Surrogate-model predictions

Crystal, Symmetry, Case, Functional, Binding energy (positive if they attract) (Ti_Hf(0) + Cu_i(+2) → Ti_Hf–Cu_i(+2)) [eV]
monoclinic HfO2, P21/c, Ti on Hf's site next to interstitial Cu, ML-HSE06, 0.39